Approximate values from a learned model (not simulated directly)

## PaNH2 (Pmmn), carriers: holes
ML-HSE06 with spin-orbit coupling where it matters, averaged at 300 K results
⟨m_h*⟩ (HSE06): 0.40 m_e

## cubic Na2Se (111)/tetragonal CuGaSe2 (101) interface
ML-r²SCAN+rVV10 with HSE06 band edges results
valence-band offset (Na2Se minus CuGaSe2): -0.49 eV